Estimates only: a machine-learned model predicted what each named method would give, and no value below is a calculation or measurement. Some random noise has been added.

Going by ML-estimated r2SCAN+rVV10, the film-substrate work of separation (including relaxation, with the impurity remaining on the surface where it is more stable) for Rh(001) on IrO2(100) (rutile structure) with 4.7 atoms of C per square nanometre trapped beneath the film (remark: this method has passed no lab check, and failed one on pairs that react) should be about 2.4 J/m².
When Ba(110) on fluorite-type ThO2(111) with a sheet density of 5.8e14 F atoms per cm² where the two meet (remark: this method failed a lab check: a work of adhesion's change between two substrates) is treated with ML-estimated r2SCAN+rVV10, the relaxed separation energy per unit area is 0.8 J/m².
For the relaxed separation work (lower of the values for leaving the impurity on the film or on the substrate) of Bi(0001) on WO3(-101) (monoclinic tungsten trioxide structure) with 9.7 atoms of C per square nanometre where the two meet (remark: not checked against measurements), ML-estimated r2SCAN yields about 0.48 J/m2.
The ML-estimated r2SCAN+rVV10 data give the relaxed separation work (lower of the values for leaving the impurity on the film or on the substrate) for the interface between CuAu(101) and C40-type TaSi2(11-21) containing O at an areal density of 7.8 nm^-2 (remark: this method has passed no lab check, and failed one on pairs that react) as 1.2 J/m².
As for a layer of Cu(111) on a substrate of HfO2(-111) (baddeleyite structure) with Mg impurities at 1.0e15 cm⁻² sandwiched between them (remark: this method failed a lab check: a work of adhesion's change between two substrates), the work of adhesion (energy per area to part the interface into relaxed surfaces, leaving the impurity where the energy is lower) with ML-estimated r2SCAN+rVV10 comes out at 1.7 J/m².
Evaluating the relaxed separation work (lower of the values for leaving the impurity on the film or on the substrate) for the CuPd(110)/bixbyite-type In2O3(110) stack with 0.50 ML of N between the layers (remark: not checked against measurements) with ML-estimated r2SCAN gives about 0.4 J/m2.
The ML-estimated r2SCAN data give the relaxed separation energy per unit area for Cu(111) on ZrO2(101) (tetragonal zirconia structure) with H at an areal density of 4.4 nm^-2 trapped beneath the film (remark: not checked against measurements) as 0.8 J/m2.
The ML-estimated r2SCAN+rVV10 number for the work of separation after relaxation of a layer of Pd(001) on a substrate of PtCoO2(11-20) (delafossite structure) with an amount of Mg equivalent to 3/4 ML sandwiched between them (remark: this method has passed no lab check, and failed one on pairs that react) is 3.3 J/m2.
Going by ML-estimated r2SCAN+rVV10, the relaxed adhesion energy (work per area to split the interface, minimized over which surface keeps the impurity) for the Au(111)/rock salt-type KCl(001) interface after the addition of O at 6.0 atoms per nm² (remark: this method failed a lab check: a work of adhesion's change between two substrates) should be 0.51 J/m².
